Machine-learning estimates for real and hypothetical materials (not calculations).

Sc2TiAlN (P4/mmm)
functional: ML-r2SCAN
mean ε2 over 800–2500 nm (interband only, no Drude term): 13.4

rhombohedral Ir4Ag2Nb3Ta3La3 (R-3m, no. 166)
functional: ML-r2SCAN
mean ε2 over 800–2500 nm (interband only, no Drude term): 41.3

Sc3WN (C2/m)
functional: ML-r2SCAN
mean ε2 over 800–2500 nm (interband only, no Drude term): 30.2

orthorhombic Zr2NbAlSiRu5 (Fmm2, no. 42)
functional: ML-r2SCAN
mean ε2 over 800–2500 nm (interband only, no Drude term): 20.9

tetragonal PtFe2Mg3Li3 (I-42d, no. 122)
functional: ML-r2SCAN
mean ε2 over 800–2500 nm (interband only, no Drude term): 44.8

tetragonal Pt3CTe (I4/mmm, no. 139)
functional: ML-r2SCAN
mean ε2 over 800–2500 nm (interband only, no Drude term): 30.2

monoclinic TiSrTe3 (C2/m, no. 12)
functional: ML-r2SCAN+rVV10
mean ε2 over 800–2500 nm (interband only, no Drude term): 7.6

tetragonal Au2IrTa (P4/mmm, no. 123)
functional: ML-r2SCAN
mean ε2 over 800–2500 nm (interband only, no Drude term): 38.6

orthorhombic Zn2Pd3Sr (Cmcm, no. 63)
functional: ML-r2SCAN
mean ε2 over 800–2500 nm (interband only, no Drude term): 32.4

Ni5Ag5Sn18Pd12 (R-3)
functional: ML-r2SCAN
mean ε2 over 800–2500 nm (interband only, no Drude term): 49.5

hexagonal Ag3CuGaSc4Sr (P-62m, no. 189)
functional: ML-r2SCAN
mean ε2 over 800–2500 nm (interband only, no Drude term): 35.2

Na6PdSi2 (R-3m)
functional: ML-r2SCAN
mean ε2 over 800–2500 nm (interband only, no Drude term): 12.2

monoclinic Rh2SiSb (P2_1/c, no. 14)
functional: ML-r2SCAN
mean ε2 over 800–2500 nm (interband only, no Drude term): 17.9

hexagonal Cu6Ag2Ba (P6/mmm, no. 191)
functional: ML-r2SCAN
mean ε2 over 800–2500 nm (interband only, no Drude term): 35.1

Mg5Mn15Al24Sb4 (Immm)
functional: ML-r2SCAN
mean ε2 over 800–2500 nm (interband only, no Drude term): 44.4

monoclinic IrNi4Mg (C2/m, no. 12)
functional: ML-r2SCAN
mean ε2 over 800–2500 nm (interband only, no Drude term): 57.9

hexagonal InY4As12 (P6_3cm, no. 185)
functional: ML-r2SCAN
mean ε2 over 800–2500 nm (interband only, no Drude term): 21.0

Ru5CuSi4 (P4/mmm)
functional: ML-r2SCAN
mean ε2 over 800–2500 nm (interband only, no Drude term): 23.3

hexagonal TiHf3N5 (P6_3/mmc, no. 194)
functional: ML-r2SCAN
mean ε2 over 800–2500 nm (interband only, no Drude term): 9.6

Zr8AlP3PtC3 (Pmma)
functional: ML-r2SCAN
mean ε2 over 800–2500 nm (interband only, no Drude term): 32.9

tetragonal In2Li3La12 (I4/mmm, no. 139)
functional: ML-r2SCAN
mean ε2 over 800–2500 nm (interband only, no Drude term): 51.6

Ti8Cr8NiIr7Rh8 (I4/mmm)
functional: ML-r2SCAN
mean ε2 over 800–2500 nm (interband only, no Drude term): 44.0

tetragonal Al5PtPd4 (P4/mmm, no. 123)
functional: ML-r2SCAN
mean ε2 over 800–2500 nm (interband only, no Drude term): 5.6

rhombohedral Ti8C3N5 (R-3m, no. 166)
functional: ML-r2SCAN
mean ε2 over 800–2500 nm (interband only, no Drude term): 9.5